These calculated values have been blurred a little, so none is exact

β-Ga2O3, F on O's site next to interstitial H / approximate HSE06 / ε(+2/0) above the valence band maximum: 4.01 eV